Neural-network predictions (not first-principles results):

| Crystal | Symmetry | System | Functional | Remark | Result |
|---|---|---|---|---|---|
| Ge1 O5 Pb3 | P2_1 | bismuth on the lead site, in the growth that favours it most | ML-r2SCAN with HSE06 band edges | further charges may be stable | formation energy with the Fermi level at midgap -0.12 eV |
| magnesium calcium oxide (Mg3CaO4) | Pmn2_1 | antisite calcium on the magnesium sublattice, in the growth that favours it most | ML-r2SCAN with HSE06 band edges | further charges may be stable | formation energy with the Fermi level at midgap 0.50 eV |
| ordered CuAlSe0.5S1.5 | C2 | missing sulfur atom, in the growth that favours it most | ML-r2SCAN with HSE06 band edges | further charges may be stable | formation energy with the Fermi level at midgap 2.22 eV |
| Ag4 As3 B1 Ca4 S12 | R3 | missing sulfur atom, in the growth that favours it most | ML-r2SCAN+rVV10 with HSE06 band edges | further charges may be stable | formation energy with the Fermi level at midgap 1.77 eV |
| ordered ZnSi0.75Sn0.25As2 | P-1 | missing arsenic atom, in the growth that favours it most | ML-r2SCAN+rVV10 with HSE06 band edges | further charges may be stable | formation energy with the Fermi level at midgap 1.92 eV |
| zirconium tin oxide (ZrSn2O6) | P-31m | phosphorus in an interstitial position | an ML model of the study of a defect (r2SCAN, against HSE06's band edges) | further charges may be stable | mid-gap defect formation energy in the most favourable chemical-potential limit 0.90 eV |
| Bi1 H1 O6 Se2 | Cc | zirconium on the bismuth site, in the growth that favours it most | ML-r2SCAN+rVV10 with HSE06 band edges | further charges may be stable | formation energy with the Fermi level at midgap 1.48 eV |
| orthorhombic barium indium oxide | - | carbon on the oxygen site, in the growth that favours it most | ML-r2SCAN with HSE06 band edges | further charges may be stable | formation energy with the Fermi level at midgap 4.08 eV |